Calculated results with some random noise added

| compound | symmetry | system | method | remark | result |
|---|---|---|---|---|---|
| 3C-SiC | F-43m | O on the C sublattice with a vacancy left by a missing C atom as its nearest neighbour | approximate HSE06 | - | (+2/+1) level measured from the valence band maximum 1.57 eV |
| β-Ga2O3 | - | Be-on-Ga substitution with one Be atom in place of a host Ga atom as its nearest neighbour | approximate HSE06 | the host may rearrange around Be_Ga–Be_Ga(+2); the host may rearrange around Be_Ga–Be_Ga(+1) | +2/+1 charge-state transition energy above the VBM 0.59 eV |
| monoclinic HfO2 | - | complex of a Ta atom occupying a Hf site and Y at a Hf site | approximate HSE06 | - | 0/-1 ionization level above the VBM 5.01 eV |